Formula & Space group & Functional & Phonon contribution to the Helmholtz free energy (T = 50 K) [meV/atom] \\
\hline
Ga11O15N & P1 & ML-r2SCAN meta-GGA & 73.1 \\
Zn2(SeO3)F2 & Pnma & ML-r2SCAN meta-GGA & 58.3 \\